Surrogate-model predictions

compound	symmetry	system	method	remark	transition level above valence band (+2/+1) [eV]
o-hafnium oxide	#29	La-K pair (La_Hf–Kᵢ)	ML-HSE	shallow levels aren't counted	0.48